Machine-learning estimates, not calculations

At the ML-r2SCAN+rVV10 level, a film of TiRu(100) (Pm-3m) on BaSe3(100) (P-421m) (remark: this method failed a lab check: work of separation) shows a work of interfacial separation of 3.6 J m⁻².

According to ML-r2SCAN+rVV10, a film of LaPt2(100) (Fd-3m) on Ba3V2O8(01-15) (R-3m) (remark: this method failed a lab check: work of separation) has a work of interfacial separation of 1.3 J m⁻².